Approximate values from a learned model for possibly hypothetical materials:

Nd2Ni3Ge2O10 in P-1, Ge on Nd's site, in the growth that favours it most / ML-r²SCAN with HSE06 band edges (remark: further charges may be stable) / E_form (E_F at midgap) 2.20 eV
Ba2SrGeO in Imma / ML-r²SCAN+rVV10 / shear modulus G 28.8 GPa
RhSb on β-Ga2O3(001) / ML-r²SCAN with HSE06 band edges (remark: this method failed a lab check) / n-type barrier height 1.14 eV
orthorhombic Al2TiO5 (010) covered by cubic AgBr (100) / ML-r²SCAN+rVV10 (remark: this method failed a lab check) / ideal work of separation (W_sep) 0.50 J m-2
SrGe–AlGaN2 (10-10) interface / ML-r²SCAN with HSE06 band edges (remark: this method failed a lab check) / n-type barrier height 1.61 eV
LaAl3Te6 in P4/ncc / ML-r²SCAN+rVV10 / direction-averaged phonon thermal conductivity of the isotopically pure crystal at 300 K from the Boltzmann transport equation with r2SCAN 1.69 W/mK
MnIr14Rh in Fmmm / ML-DFT (r2SCAN) / bulk modulus B_0 344 GPa
TlAgIrF6 in C2 / ML-hybrid DFT (HSE06) / estimated VBM–CBM gap 1.84 eV